Machine-learning estimates, not calculations

Crystal	Space group	System	Theory	Result
2H-tungsten diselenide	-	B–F complex (B_W–F_i)	ML-estimated HSE06	binding energy (positive if they attract) (B_W(-1) + F_i(-1) → B_W–F_i(-2)) -0.13 eV
monoclinic gallium(III) oxide	-	defect pair of Sn substituting for Ga and an interstitial vanadium atom	ML-HSE06	binding energy (positive if they attract) (Sn_Ga(+1) + vanadium_i(+1) → Sn_Ga–vanadium_i(+2)) -0.39 eV
zincblende zinc telluride	-	Ge–Ni complex (Ge_Zn–Ni_Zn)	ML-HSE06	binding energy (positive if they attract) (Ge_Zn(0) + Ni_Zn(-1) → Ge_Zn–Ni_Zn(-1)) 0.13 eV
ordered Hf0.5Zr0.5O2	#7	B–P complex (B_Zr–P_Hf), an ordered alloy	estimated HSE06	binding energy (positive if they attract) (between neutral defects) 4.25 eV